Q: What does an ML model of a dielectric-dependent hybrid+SOC give for the PbHf0.75Zr0.25O3/BaSnO3 interface, pseudomorphic on Ba0.5Sr0.5ZrO3(001) (remark: this method failed a lab check)?
A: The electron barrier from the first layer into the second is -1.67 eV.

Task: estimate the ML-r2SCAN+rVV10 result for two-layer NiI2 (remark: this method failed a lab check).
Answer: work of separation 0.228 J/m²

Q: What does ML-r2SCAN give for amorphous HfSiO4 covered by W3Ir, with 7 O/nm² at the interface (remark: a learned potential made the glass; this method failed a lab check)?
A: The effective work function is 5.11 eV.

Q: What does ML-r2SCAN give for Zn15Pb2Se5O12 [Cmcm]?
A: The electronic permittivity by r2SCAN is 5.47.